According to ML-r2SCAN+rVV10, triclinic Zn₄Cd₄SeTe₇ (P1, no. 1) has an estimated E_gap of 1.37 eV. At the ML-r²SCAN level, monoclinic SnAl₃GeF₁₅ (C2/c, no. 15) shows an estimated E_gap of 5.23 eV. At the ML-r²SCAN level, Ba2Cu2PuS5 (C2/m) shows an estimated E_gap of 0.21 eV. At the ML-r2SCAN+rVV10 level, triclinic RuLa₆Br₁₀ (P-1, no. 2) shows an estimated E_gap of 0.29 eV. At the ML-r2SCAN+rVV10 level, Rb3Cu5S5 (Cmcm) shows an estimated E_gap of 0.00 eV. According to ML-r2SCAN+U, rhombohedral SnMo₄P₈Pb₃O₃₂ (R3m, no. 160) has an estimated E_gap of 2.00 eV. According to ML-r²SCAN, tetragonal Ti₄Ca₃BaO₁₂ (I4mm, no. 107) has an estimated E_gap of 2.43 eV. At the ML-r²SCAN level, cubic Ir₅MoHf₆ (P-43m, no. 215) shows an estimated E_gap of 0.00 eV. According to ML-r²SCAN, trigonal WMn₂₄Ta₅Zr₆ (P3, no. 143) has an estimated E_gap of 0.00 eV. At the ML-r²SCAN level, orthorhombic Fe₂Mo₃ZrN₂ (Amm2, no. 38) shows an estimated E_gap of 0.00 eV. At the ML-r²SCAN level, tetragonal Ga₂KNaF₈ (I-4, no. 82) shows an estimated E_gap of 6.66 eV. According to ML-r²SCAN, MnMg2Pd (Fmmm) has an estimated E_gap of 0.00 eV.